{"formula": "Ti12In4Sb3C", "sg": "Immm", "case": "(001) surface", "xc": "ML-DFT (r2SCAN)", "work function [eV]": 3.76}